Approximate values: calculated results with some random noise added.

Going by approximate r2SCAN+rVV10 with HSE06 band edges, the electron barrier from HfSSe into MoSSe for MoSSe on HfSSe should be 1.31 eV.
For a vertical GeI2/HfSe3 heterostructure of monolayers, approximate r2SCAN+rVV10 with HSE06 band edges gives the electron barrier from HfSe3 into GeI2 as about 1.42 eV.
Note that the approximate r2SCAN+rVV10 with HSE06 band edges electron barrier from In2Se3-oct into CdPSe3 for a vertical CdPSe3/In2Se3-oct heterostructure of monolayers is 1.64 eV.
For the electron barrier from HfSSe into LaOBr of a vertical LaOBr/HfSSe heterostructure of monolayers, approximate r2SCAN+rVV10 with HSE06 band edges yields about 2.31 eV.
The approximate r2SCAN+rVV10 with HSE06 band edges value of the electron barrier from ScOBr into BiOCl for BiOCl on ScOBr is about -1.80 eV.
Note on a vertical MoO3/ZrSSe heterostructure of monolayers (remark: unreliable, as it has next to no gap): electron barrier from ZrSSe into MoO3 with approximate r2SCAN+rVV10 with HSE06 band edges is -1.13 eV.
Result for a vertical PbO/LaOCl heterostructure of monolayers, approximate r2SCAN+rVV10 with HSE06 band edges level, electron barrier from LaOCl into PbO: 0.4 eV.
At the approximate r2SCAN+rVV10 with HSE06 band edges level, the electron barrier from SnSe2 into SiH for a vertical SiH/SnSe2 heterostructure of monolayers (remark: unreliable, as it has next to no gap) is 2.12 eV.
The electron barrier from WTe2 into PtSTe obtained with approximate r2SCAN+rVV10 with HSE06 band edges for a vertical PtSTe/WTe2 heterostructure of monolayers is 0.2 eV.
With approximate r2SCAN+rVV10 with HSE06 band edges, the electron barrier from MoSe2 into SnS for a vertical SnS/MoSe2 heterostructure of monolayers is about 0.68 eV.
Checked the approximate r2SCAN+rVV10 with HSE06 band edges electron barrier from In2Se3-tet into ZrSe3 for a vertical ZrSe3/In2Se3-tet heterostructure of monolayers and got about -0.52 eV.
For a system consisting of a vertical MoTe2/SnSe2 heterostructure of monolayers (remark: unreliable, as it has next to no gap), the approximate r2SCAN+rVV10 with HSE06 band edges electron barrier from SnSe2 into MoTe2 is 1.7 eV.
When a vertical Mo0.25W0.75S2/PtS2 heterostructure of monolayers is treated with approximate r2SCAN+rVV10 with HSE06 band edges, the electron barrier from PtS2 into Mo0.25W0.75S2 is 0.9 eV.
